| Crystal | Space group | System | Method | Remark | Result |
|---|---|---|---|---|---|
| strontium yttrium neptunium antimonide (Sr₂YNpSb₄) | P2/m | - | ML-hybrid DFT (HSE06) | - | estimated bandgap energy 0.00 eV |
| SH4O2N2 | P212121 | - | ML-r2SCAN+rVV10 | - | m_h* 4.6 m_e |
| ZnGeN₂ (010) covered by CdF₂ (110) | - | - | ML-r2SCAN+rVV10 | this method failed a lab check | work of interfacial separation 1.41 J/m2 |
| Zr₂TeCS | P-3m1 | C–Te antisite pair, charge: 0 | ML-r2SCAN+rVV10 | - | formation energy of a close antisite pair 3.78 eV |